compound & space group & method & formation energy [eV atom⁻¹] \\
\hline
Mg5NiIn6 & P-421m, No. 113 & ML-r²SCAN & -0.10 \\
CaDyTe2 & P4/mmm & ML-r²SCAN & -1.72 \\
Mn4Sn3GeO16 & P1, No. 1 & ML-r²SCAN+rVV10 & -1.90 \\
HfP2S7 & Fddd, No. 70 & ML-r²SCAN+rVV10 & -0.74 \\
NbVO5 & P4/nmm, No. 129 & ML-r²SCAN & -2.68 \\
Ca3Bi2Zn3 & Cmcm, No. 63 & ML-r²SCAN & -0.57 \\
Sr3SbBO3 & P63/mmc & ML-r²SCAN+rVV10 & -2.61 \\
Ba7La2Te2Au3F22 & P21, No. 4 & ML-r²SCAN & -3.42 \\
HfTi3C2 & P-3m1 & ML-r²SCAN & -0.70 \\
Zn2ZrIr3 & Cmmm & ML-r²SCAN & -0.59 \\
Bi2SbS3 & P-3m1, No. 164 & ML-r²SCAN & -0.30 \\
Na2Au2Zn5 & C2/m, No. 12 & ML-r²SCAN & -0.18 \\